Learned estimates of DFT results for known or invented materials (not first-principles results)

[ML-r2SCAN+rVV10] P63/mmc YCuO2(10-10) on I41/amd TaBO4(110): shortest film–substrate distance = 1.95 Å
[ML-r2SCAN+rVV10] Ca5P3O12F(10-11)/Ge(111) stack: shortest film–substrate distance = 1.93 Å
[ML-r2SCAN+rVV10] Fm-3m NaCl(100) on I4/mmm Ba2HfS4(001): shortest film–substrate distance = 2.86 Å
[ML-r2SCAN+rVV10] tetragonal MoO2(100)/Nb5Te4(100) stack: shortest film–substrate distance = 2.05 Å
[ML-r2SCAN+rVV10] Ca3BiN(100)/CaSnF6(01-12) stack: shortest film–substrate distance = 2.05 Å
[ML-r2SCAN+rVV10] SrPd2(100)/AlGaN2(100) [wurtzite (11-20)] stack: shortest film–substrate distance = 2.20 Å
[ML-r2SCAN+rVV10] P42/mnm Ti2N(210) on P4/nmm PrOCl(001): shortest film–substrate distance = 2.42 Å
[ML-r2SCAN+rVV10] P63/mmc Os(0001) on P4/mmm NbRu(110): shortest film–substrate distance = 2.60 Å